# ML estimates for possibly hypothetical materials

Ni$_2$In$_3$/InGaP$_2$(001) contact
functional: ML-DFT (r2SCAN)
interface energy E$_{int}$: 0.79 J/m2

Au$_2$Ga/AlGaAs$_2$(001) contact
functional: ML-DFT (r2SCAN)
interface energy E$_{int}$: 0.48 J/m2

HfSi2 on H-terminated diamond(110)
functional: ML-DFT (r2SCAN)
interface energy E$_{int}$: 0.69 J/m2

Cu$_3$Se$_2$/3C-SiC(001) contact
functional: ML-DFT (r2SCAN)
interface energy E$_{int}$: 1.06 J/m2

Ta$_5$Si$_3$/BP(110) contact
functional: ML-DFT (r2SCAN)
interface energy E$_{int}$: 2.01 J/m2

Pt$_3$In/ZnO(0001) contact
functional: ML-DFT (r2SCAN)
interface energy E$_{int}$: 0.96 J/m2

TaSi$_2$/Ga$_2$AsSb(110) contact
functional: ML-DFT (r2SCAN)
interface energy E$_{int}$: 1.48 J/m2

LaS/Ge(110) contact
functional: ML-DFT (r2SCAN)
interface energy E$_{int}$: 0.72 J/m2

YGa$_2$/ZnTe(110) contact
functional: ML-DFT (r2SCAN)
interface energy E$_{int}$: 0.17 J/m2

Mo2N on Si(110)
functional: ML-DFT (r2SCAN)
interface energy E$_{int}$: 0.96 J/m2

Mo$_3$Si/AlN(000-1) contact
functional: ML-DFT (r2SCAN)
interface energy E$_{int}$: 2.62 J/m2

Au/Ga$_2$AsSb(001) contact
functional: ML-DFT (r2SCAN)
interface energy E$_{int}$: 0.31 J/m2

AuCu3 on AlGaN2(10-10)
functional: ML-DFT (r2SCAN)
interface energy E$_{int}$: 1.94 J/m2

HfSi on In2AsP(001)
functional: ML-DFT (r2SCAN)
interface energy E$_{int}$: 0.62 J/m2

ErSi on c-BN(001)
functional: ML-DFT (r2SCAN)
interface energy E$_{int}$: 3.03 J/m2

NbZn3 on ZnSe(110)
functional: ML-DFT (r2SCAN)
interface energy E$_{int}$: 1.13 J/m2

LaNi3 on GaN(10-10)
functional: ML-DFT (r2SCAN)
interface energy E$_{int}$: 0.42 J/m2

IrTe$_2$/GaSb(110) contact
functional: ML-DFT (r2SCAN)
interface energy E$_{int}$: 0.41 J/m2

CaSi/AlAs(110) contact
functional: ML-DFT (r2SCAN)
interface energy E$_{int}$: -0.33 J/m2

HfPd3 on AlN(000-1)
functional: ML-DFT (r2SCAN)
interface energy E$_{int}$: 2.15 J/m2

Ta$_2$B/Ga$_2$AsSb(001) contact
functional: ML-DFT (r2SCAN)
interface energy E$_{int}$: 1.30 J/m2

Mg$_2$La/SiGe(001) contact
functional: ML-DFT (r2SCAN)
interface energy E$_{int}$: -0.68 J/m2

Sr5Si3 on diamond(111)
functional: ML-DFT (r2SCAN)
interface energy E$_{int}$: 3.25 J/m2

Mg$_2$Au/ZnO(0001) contact
functional: ML-DFT (r2SCAN)
interface energy E$_{int}$: -3.24 J/m2